Estimates for ideal, clean interfaces

Crystal  Theory  Remark  Result
indium oxide (0001) (corundum structure) covered by lanthanum(111)  ML-estimated r2SCAN+rVV10  this method failed a lab check: a work of adhesion's change between two substrates  interfacial cleavage energy 3.14 J/m2
indium tantalate (−111) (wolframite type) covered by yttrium(0001)  ML-estimated r2SCAN+rVV10  this method failed a lab check: a work of adhesion's change between two substrates  interfacial cleavage energy 3.63 J/m2
film of hexagonal tungsten carbide (10-10) on orthorhombic Cu3Sn(021)  ML-estimated r2SCAN+rVV10  -  work of separation (WoS) 2.47 J/m2
film of tetragonal zirconium silicon selenide (001) on hexagonal nickel nitride (11-21)  ML-estimated r2SCAN+rVV10  -  work of separation (WoS) 1.25 J/m2
K-terminated potassium magnesium fluoride (001) (cubic perovskite type) covered by sodium(110)  ML-estimated r2SCAN+rVV10  this method failed a lab check: a work of adhesion's change between two substrates  interfacial cleavage energy 0.2 J/m2
film of cubic silver(100) on cubic silver phosphate (110)  ML-estimated r2SCAN+rVV10  this method failed a lab check: work of separation  work of separation (WoS) 1.52 J/m2
film of monoclinic Ta2Te3(20-1) on cubic Nb3Au(110)  ML-estimated r2SCAN+rVV10  -  work of separation (WoS) 1.72 J/m2
film of hexagonal magnesium diboride (10-11) on cubic potassium magnesium hydride (110)  ML-estimated r2SCAN+rVV10  this method failed a lab check: work of separation  work of separation (WoS) 1.42 J/m2
film of hexagonal magnesium diboride (10-11) on cubic AuZn(100)  ML-estimated r2SCAN+rVV10  -  work of separation (WoS) 2.44 J/m2
film of hexagonal Ta2AlC(0001) on hexagonal thallium(10-11)  ML-estimated r2SCAN+rVV10  -  work of separation (WoS) 2.32 J/m2
film of hexagonal SrP(10-10) on tetragonal bismuth oxybromide (001)  ML-estimated r2SCAN+rVV10  -  work of separation (WoS) 0.62 J/m2
film of cubic rhodium(110) on tetragonal HgCdTe2(100) [zincblende (110)]  ML-estimated r2SCAN+rVV10  this method failed a lab check: work of separation  work of separation (WoS) 2.39 J/m2
Fm-3m Ir(111) on Immm RbO(011)  ML-estimated r2SCAN+rVV10  this method failed a lab check: work of separation  work of separation (WoS) 0.76 J/m2
B-terminated zirconium diboride (0001) (aluminium diboride type) covered by iridium(001)  ML-estimated r2SCAN+rVV10  this method has passed no lab check, and failed one on pairs that react  interfacial cleavage energy 5.49 J/m2
film of cubic radium(110) on cubic platinum diarsenide (110)  ML-estimated r2SCAN+rVV10  this method failed a lab check: work of separation  work of separation (WoS) 2.12 J/m2
film of cubic aluminum antimonide (111)B on rhombohedral RbLaSe2(0001)  ML-estimated r2SCAN+rVV10  -  work of separation (WoS) 0.44 J/m2
Cmcm TlI(010) on R-3c AlF3(01-12)  ML-estimated r2SCAN+rVV10  -  work of separation (WoS) 0.24 J/m2
Pm-3m ZrRh3(110) on Pa-3 MgTe2(110)  ML-estimated r2SCAN+rVV10  this method failed a lab check: work of separation  work of separation (WoS) 2.94 J/m2
film of orthorhombic iron monoboride (001) on tetragonal dititanium nitride (111)  ML-estimated r2SCAN+rVV10  -  work of separation (WoS) 4.25 J/m2
film of orthorhombic TaNi3(001) on trigonal CaIr2P2(0001)  ML-estimated r2SCAN+rVV10  this method failed a lab check: work of separation  work of separation (WoS) 3.24 J/m2
film of orthorhombic chromium monoboride (010) on tetragonal barium trisulfide (100)  ML-estimated r2SCAN+rVV10  this method failed a lab check: work of separation  work of separation (WoS) 2.76 J/m2
film of cubic Co2MnSn(111) on orthorhombic barium metasilicate (001)  ML-estimated r2SCAN+rVV10  this method failed a lab check: work of separation  work of separation (WoS) 1.08 J/m2
film of tetragonal MnIr(112) on monoclinic Ni3Sn4(001)  ML-estimated r2SCAN+rVV10  -  work of separation (WoS) 3.18 J/m2
film of cubic silver(100) on cubic tantalum carbide (100)  ML-estimated r2SCAN+rVV10  -  work of separation (WoS) 1.71 J/m2